{"formula": "Sb(0001) on Sr-ended SrZrO3(101)", "xc": "ML-r2SCAN+rVV10 with HSE06 band edges", "φBn [eV]": 3.1}
{"formula": "Ni(001) on LiCl(001)", "xc": "ML-r2SCAN+rVV10 with HSE06 band edges", "φBn [eV]": 3.6}
{"formula": "Fe(110) on KMgF3(110)", "xc": "ML-r2SCAN+rVV10 with HSE06 band edges", "φBn [eV]": 3.2}
{"formula": "Ag(111) on ZnWO4(010)", "xc": "ML-r2SCAN+rVV10 with HSE06 band edges", "φBn [eV]": 0.7}